Estimates for ideal, clean interfaces

CaCrO4(110) [I41/amd] deposited on Ba2TiO4(010) [P21/c] by ML-r²SCAN+rVV10 -> work per unit area to separate the interface into two free surfaces 0.99 J m-2